Machine-learning estimates, not calculations

Crystal, Method, Remark, Work of separation W_sep [J m⁻²]
B2 PrHg(110)/tetragonal Si3Ge(112) [diamond structure (110)] interface, estimated r2SCAN+rVV10, this method failed a lab check: work of separation, 2.37
Ibam Ba2ZnSb2(010) on Aea2 Si2CN4(100), estimated r2SCAN+rVV10, -, 0.76
tetragonal BaTiO3(110)/tetragonal CdSiAs2(110) interface, estimated r2SCAN+rVV10, -, 1.31
monoclinic MgWO4(110)/antifluorite Na2Te(110) interface, estimated r2SCAN+rVV10, -, 0.99
Fm-3m Al(100) on R-3m RbHoSe2(10-14), estimated r2SCAN+rVV10, this method failed a lab check: work of separation, 0.56
Cmcm NiB(111) on P42/mnm MgH2(100), estimated r2SCAN+rVV10, this method failed a lab check: work of separation, 1.57
cubic LaSe(100)/orthorhombic Pd3Te2(010) interface, estimated r2SCAN+rVV10, -, 1.65
orthorhombic ScGe2(021)/cubic LaPt2(110) interface, estimated r2SCAN+rVV10, -, 2.83
cubic ScSb(100)/tetragonal Ni3P(110) interface, estimated r2SCAN+rVV10, -, 1.9
cubic FeCo(110)/rhombohedral Sb2TeSe2(0001) interface, estimated r2SCAN+rVV10, this method failed a lab check: work of separation, 1.42
cubic LaPt2(100)/tetragonal TiH2(101) interface, estimated r2SCAN+rVV10, -, 2.17
TiAl3-type NbGa3(001)/hexagonal Ta4AlC3(0001) interface, estimated r2SCAN+rVV10, -, 4.49
cubic RbF(100)/cotunnite-type BaH2(100) interface, estimated r2SCAN+rVV10, -, 0.42
cubic FeNi3(111)/α-Al(111) interface, estimated r2SCAN+rVV10, -, 3.81
Pnma BeAl2O4(100) on P-3m1 Mg3Sb2(10-11), estimated r2SCAN+rVV10, -, 1.88
tetragonal Mo5Si3(101)/TiO2(101) [P42/mnm] interface, estimated r2SCAN+rVV10, this method failed a lab check: work of separation, 2.25
trigonal TiS2(0001)/SiO2(110) [I-42d] interface, estimated r2SCAN+rVV10, -, 0.31
cubic RuAl(100)/tetragonal Ta3B2(100) interface, estimated r2SCAN+rVV10, -, 6.3
body-centered cubic V(110)/tetragonal BaZrN2(001) interface, estimated r2SCAN+rVV10, this method failed a lab check: work of separation, 0.91
rock-salt ThGe(100)/cubic CsAu(110) interface, estimated r2SCAN+rVV10, this method failed a lab check: work of separation, 0.88
hexagonal Ti(0001)/monoclinic MgWO4(110) interface, estimated r2SCAN+rVV10, this method failed a lab check: work of separation, 2.97
hexagonal Ho(0001)/tetragonal NbRu(101) interface, estimated r2SCAN+rVV10, -, 3.6
Pca21 ZrO2(110) on R-3c NdAlO3(11-20), estimated r2SCAN+rVV10, -, 2.42
cubic Laves phase PrMg2(111)/hexagonal Ti2GaC(0001) interface, estimated r2SCAN+rVV10, -, 2.75
body-centered cubic Li(110)/Fe2P-type Pd2Si(10-10) interface, estimated r2SCAN+rVV10, -, 2.38
cubic V3Si(111)/hexagonal GaN(0001)B interface, estimated r2SCAN+rVV10, this method failed a lab check: work of separation, 5.22
hexagonal Cr2AlC(0001)/tetragonal TaTe4(100) interface, estimated r2SCAN+rVV10, -, 2.1
cubic PbF2(111)/trigonal Tm2O2S(0001) interface, estimated r2SCAN+rVV10, -, 0.97
ZrO2(111) (baddeleyite type)/CuAu(101) interface, estimated r2SCAN+rVV10, this method failed a lab check: a work of adhesion's change between two substrates, 0.89
β-Mn-type Mo3Al2C(100)/tetragonal Zr3GeO8(001) interface, estimated r2SCAN+rVV10, this method failed a lab check: work of separation, 2.04
cubic HoTl(111)/orthorhombic TlF(001) interface, estimated r2SCAN+rVV10, this method failed a lab check: work of separation, 1.72
face-centered cubic Pd(111)/cubic Fe(100) interface, estimated r2SCAN+rVV10, -, 4.05